Ag17Sn14Pd2Rh7 (space group C2221) by ML-r2SCAN -> ρ0λ along the best axis 17.6 ×10⁻¹⁶ Ω m²
SrY₂Al₉ (space group #166) by ML-r2SCAN -> ρ0λ along the best axis 18.0 ×10⁻¹⁶ Ω m²
K₃Rb₂Cd₁₀I₂Br₃ (space group #187) by ML-r2SCAN+rVV10 -> ρ0λ along the best axis 34.6 ×10⁻¹⁶ Ω m²
NiPd₃Sn₄ (space group #6) by ML-r2SCAN -> ρ0λ along the best axis 13.0 ×10⁻¹⁶ Ω m²
Ce₃CoGe₃ (space group #44) by ML-r2SCAN -> ρ0λ along the best axis 28.9 ×10⁻¹⁶ Ω m²
Ba₂AgAu₆Si (space group #166) by ML-r2SCAN -> ρ0λ along the best axis 17.4 ×10⁻¹⁶ Ω m²
La₆MgGa₂Ge₆Pt₃ (space group #63) by ML-r2SCAN -> ρ0λ along the best axis 24.7 ×10⁻¹⁶ Ω m²
La3SeBe (space group Cmcm) by ML-r2SCAN+rVV10 -> ρ0λ along the best axis 18.0 ×10⁻¹⁶ Ω m²
Sm4SiPS2 (space group P2/m) by ML-r2SCAN+rVV10 -> ρ0λ along the best axis 26.1 ×10⁻¹⁶ Ω m²
Pt₃Al₂Se₂ (space group #12) by ML-r2SCAN -> ρ0λ along the best axis 17.3 ×10⁻¹⁶ Ω m²
Hf₂TcGa (space group #38) by ML-r2SCAN -> ρ0λ along the best axis 12.5 ×10⁻¹⁶ Ω m²
Ti₂Ir₉Sn (space group #123) by ML-r2SCAN -> ρ0λ along the best axis 10.0 ×10⁻¹⁶ Ω m²
Al₁₆Co₃Ni₃Pt₄ (space group #143) by ML-r2SCAN -> ρ0λ along the best axis 15.3 ×10⁻¹⁶ Ω m²
CaMg₆Ga₂ (space group #123) by ML-r2SCAN -> ρ0λ along the best axis 13.1 ×10⁻¹⁶ Ω m²
LaIrPd₂Al₄ (space group #166) by ML-r2SCAN -> ρ0λ along the best axis 13.4 ×10⁻¹⁶ Ω m²
CaYMn2O6 (space group Pmn21) by ML-r2SCAN+U -> ρ0λ along the best axis 28.8 ×10⁻¹⁶ Ω m²